Properties predicted by machine learning for known or invented materials:

Hg in the Ni matrix (T = 600 K) was studied in ML-r²SCAN, where its GB segregation free energy equals -0.8 eV. Within ML-r²SCAN, Sn in Ru at 800 K is found to have a GB segregation free energy of -0.7 eV.